{"formula": "Li3TaTe3S", "sg": "R3m, #160", "xc": "ML-r²SCAN+rVV10", "electron effective mass [m_e]": 1.56}
{"formula": "Sr2O(SO4)", "sg": "C2/m, #12", "xc": "ML-r2SCAN", "electron effective mass [m_e]": 0.60}
{"formula": "K6FeSi8", "sg": "P-1, #2", "xc": "ML-r2SCAN", "electron effective mass [m_e]": 3.1}
{"formula": "K2PbO2", "sg": "P-1, #2", "xc": "ML-r²SCAN+rVV10", "electron effective mass [m_e]": 0.89}
{"formula": "FrTa(PO4)2", "sg": "C2/m, #12", "xc": "ML-r2SCAN", "electron effective mass [m_e]": 1.46}
{"formula": "Fr3Ag9Se4S2", "sg": "P-3m1, #164", "xc": "ML-r²SCAN+rVV10", "electron effective mass [m_e]": 0.32}
{"formula": "K10InCl8OF3", "sg": "P2, #3", "xc": "ML-r2SCAN", "electron effective mass [m_e]": 0.64}
{"formula": "AlGe6BiW3O25", "sg": "P1", "xc": "ML-r2SCAN", "electron effective mass [m_e]": 1.31}
{"formula": "PmAlO3", "sg": "R-3c, #167", "xc": "ML-r2SCAN", "electron effective mass [m_e]": 0.76}
{"formula": "Pr2MoTe4O14", "sg": "P-1, #2", "xc": "ML-r2SCAN", "electron effective mass [m_e]": 3.4}
{"formula": "TlIn2H9O9", "sg": "Fdd2", "xc": "ML-r2SCAN", "electron effective mass [m_e]": 0.39}
{"formula": "BaNa3Ni5As3F24", "sg": "Cc", "xc": "ML-r²SCAN+U", "electron effective mass [m_e]": 20.8}
{"formula": "Ba2Co2F11", "sg": "P3_2, #145", "xc": "ML-r²SCAN+U", "electron effective mass [m_e]": 42}
{"formula": "RbNaCdGeS4", "sg": "I-4, #82", "xc": "ML-r²SCAN+rVV10", "electron effective mass [m_e]": 0.34}
{"formula": "BaSrPBr", "sg": "Immm, #71", "xc": "ML-r²SCAN+rVV10", "electron effective mass [m_e]": 0.45}
{"formula": "Al2IrO6", "sg": "P42/mnm", "xc": "ML-HSE06", "electron effective mass [m_e]": 1.45}
{"formula": "Cs2SiSe3", "sg": "C2/m, #12", "xc": "ML-r2SCAN", "electron effective mass [m_e]": 1.30}
{"formula": "CsBa2SiO4F", "sg": "I4/mcm, #140", "xc": "ML-r2SCAN", "electron effective mass [m_e]": 1.03}
{"formula": "SrAgCrF6", "sg": "P2_1/c, #14", "xc": "ML-r²SCAN+U", "electron effective mass [m_e]": 1.16}
{"formula": "CaV2O6", "sg": "P21", "xc": "ML-r2SCAN", "electron effective mass [m_e]": 6.0}
{"formula": "Ba3CaMnO6", "sg": "P4_32_12, #96", "xc": "ML-r²SCAN+U", "electron effective mass [m_e]": 8.7}
{"formula": "Na3LiTiGe3Sb4O20", "sg": "C2/c", "xc": "ML-r2SCAN", "electron effective mass [m_e]": 0.54}
{"formula": "KMg2Br5", "sg": "I4/mcm, #140", "xc": "ML-r²SCAN+rVV10", "electron effective mass [m_e]": 0.34}
{"formula": "KLiPO3F·H2O", "sg": "P2_1/c, #14", "xc": "ML-r2SCAN", "electron effective mass [m_e]": 0.56}